trigonal HfCdBr6 in P-31c | ML-r²SCAN+U+rVV10 | effective mass of holes: 3.1 m_e
trigonal Mn2Cs3LiI9 in P-3m1 | ML-r²SCAN+U | predicted E_gap: 0.0 eV
Hf0.58Sc0.35Si0.07OxNy glass (N/(N+O) = 0.2) | ML-r²SCAN+rVV10 (remark: a learned potential made the glass) | tensile modulus: 148 GPa
orthorhombic NdP2Se in Cmcm | ML-r²SCAN+rVV10 | modulus of rigidity (G): 40 GPa
hexagonal BeO (11-20)/tetragonal BaTiO3 (100) interface, coincidence cell 3 | ML-r²SCAN+rVV10 with HSE06 band edges | hole barrier from BeO into BaTiO3: -0.7 eV
kasolite (PbUSiO6·H2O), (011) slab | ML-r²SCAN+U | ionisation energy: 6.7 eV
hexagonal AlMn3Ga2 in P6_3/mmc | ML-DFT-PBEsol | B0: 150 GPa
Rh21S8 in I4/m | ML-DFT-r2SCAN (remark: without LO-TO splitting) | top zone-centre optical mode: 384 cm⁻¹
V5S6 in P-31c | ML-r²SCAN+rVV10 | mean linear CTE at 300 K: 10 10⁻⁶/K
ScNi/GaP (100) interface | ML-r²SCAN with HSE06 band edges (remark: this method failed a lab check) | electron Schottky barrier: 0.9 eV
Ta2Se3S in P-1 | ML-r²SCAN+rVV10 | ħω_p: 2.1 eV
RuY2TeO7 in P-1 | ML-r²SCAN+U | predicted E_gap: 0.9 eV